ML-r2SCAN+rVV10 with HSE06 band edges gives P4/nmm AgLaOS(102) on P-43n Ag3PO4(110) a valence band offset ΔEv (positive if lower in Ag3PO4) of 0.86 eV. ML-r2SCAN with HSE06 band edges predicts that a Pd2B contact to AlN(0001) (remark: this method failed a lab check) has a Schottky barrier to the conduction band of 2.90 eV. ML-r2SCAN gives Si-Mg-O-N glass (cation ratio Si:Mg = 85:15, N/(N+O) = 0.14) (remark: a learned potential made the glass) an estimated band gap including tail states of 3.92 eV. ML-r2SCAN+rVV10 predicts that Pnma BiCuS2(100) on Pnma PbCl2(101), fit 3 (remark: this method failed a lab check) has an interface separation energy of 0.44 J/m².